Surrogate-model predictions

| crystal | space group | case | theory | remark | result |
|---|---|---|---|---|---|
| monoclinic ZrO2 | P21/c | Mg on Zr's site next to Mn on Zr's site | estimated HSE06 | shallow levels aren't counted | transition level above valence band (-2/-3) 2.37 eV |
| 2H-WS2 | P63/mmc | F_S-Se_S complex | ML-estimated HSE06 | shallow levels aren't counted | 0/-1 thermodynamic level (from VBM) 1.31 eV |
| rutile GeO2 | - | Mg on Ge's site next to Sc on Ge's site | ML-HSE06 | shallow levels aren't counted | thermodynamic 0/-1 level above the valence band 0.95 eV |
| diamond | - | Fe replacing a C atom next to a C atom at an interstitial site | ML-HSE06 | shallow levels aren't counted | thermodynamic charge transition level (+1/0) from the valence band 1.32 eV |
| crystalline InGaZnO4, with Ga and Zn ordered in rows | - | Zr on Ga's site next to interstitial F | estimated HSE06 | shallow levels aren't counted | energy of the +2/+1 transition above the valence band top 0.06 eV |
| SiGe, ordered as zinc blende (the real alloy is random) | - | complex of substitutional Al on the Ge sublattice and a F interstitial | estimated HSE06 | shallow levels aren't counted | 0/-2 thermodynamic level (from VBM) 0.92 eV |
| 4H-silicon carbide | - | pair made of a vanadium interstitial and a carbon antisite on the silicon site | ML-estimated hybrid DFT (HSE06) | shallow levels aren't counted | acceptor ionization energy (0/-1) 3.1 eV |
| silicon | - | interstitial Be next to interstitial Cl | surrogate HSE06 | shallow levels aren't counted | +1/0 level, VBM-referenced 1.13 eV |
| zinc-blende ZnS | - | complex of Se substituting for S and an empty S lattice site at nearest-neighbour separation | estimated HSE06 | shallow levels aren't counted | transition level above valence band (0/-1) 3.06 eV |
| 2H-MoS2 | - | complex of a single F interstitial and Ga occupying one S site at nearest-neighbour separation | ML-predicted HSE06 | shallow levels aren't counted | position of the 0/-1 level above the VBM 0.81 eV |
| alpha-Al2O3 | R-3c | complex of an extra C atom between lattice sites and a single As atom replacing Al at nearest-neighbour separation | estimated HSE06 | shallow levels aren't counted | transition level above valence band (+1/0) 3.67 eV |
| hexagonal La2O3 | - | Al_La-C_i complex | surrogate HSE06 | shallow levels aren't counted | 0/-2 thermodynamic level (from VBM) 3.71 eV |
| ZrSiO4 | I41/amd | nearest-neighbor pair of chlorine substituting for oxygen and aluminum replacing a silicon atom | ML-HSE06 | shallow levels aren't counted | thermodynamic charge transition level (+1/0) from the valence band 0.62 eV |
| α-quartz SiO2 | - | Hf-on-Si substitution and a single S atom replacing O on neighbouring sites | ML-estimated HSE06 | shallow levels aren't counted | transition level above valence band (+4/+3) 0.21 eV |
| monoclinic HfO2 | - | complex of the As_O substitutional defect and the Mo_Hf substitutional defect at nearest-neighbour separation | ML-estimated HSE06 | shallow levels aren't counted | transition level above valence band (+3/+1) 1.66 eV |
| h-BN | - | one Nb atom in place of a host B atom and F at a site normally held by N on neighbouring sites | surrogate HSE06 | shallow levels aren't counted | 0/-1 level relative to the VBM 4.42 eV |
| sinoite (Si2N2O) | - | O_Si substitutional defect directly beside substitutional Ge on the Si site | ML-HSE06 | shallow levels aren't counted | energy of the -2/-4 transition above the valence band top 5.63 eV |
| β-Si3N4 | P63/m | nearest-neighbor pair of a Li atom occupying a Si site and C at a N site | ML-predicted HSE06 | shallow levels aren't counted | (0/-1) level measured from the valence band maximum 2.08 eV |
| wurtzite GaN | - | C atom at an interstitial site beside Mg at a Ga site | ML-predicted HSE06 | shallow levels aren't counted | transition level above valence band (0/-1) 2.41 eV |
| β-Ga2O3 | C2/m | As_O substitutional defect directly beside Cd substituting for Ga | ML-predicted HSE06 | shallow levels aren't counted | location of ε(-1/-2) above the valence band edge 3.23 eV |
| zinc-blende GaAs | - | Mn_i defect and Fe substituting for Ga on neighbouring sites | estimated HSE06 | shallow levels aren't counted | (+2/+1) level measured from the valence band maximum 0.08 eV |
| wurtzite ZnO | P63mc | phosphorus at an oxygen site paired with titanium at a zinc site | ML-HSE06 | shallow levels aren't counted | location of ε(+2/+1) above the valence band edge 0.34 eV |
| cuprite Cu2O | - | Ni_i interstitial beside Mg substituting for Cu | ML-predicted HSE06 | shallow levels aren't counted | thermodynamic charge transition level (0/-1) from the valence band 1.84 eV |
| wurtzite AlN | - | complex of a Fe atom occupying an Al site and Zr replacing an Al atom | ML-estimated HSE06 | shallow levels aren't counted | +1/0 level relative to the VBM 2.61 eV |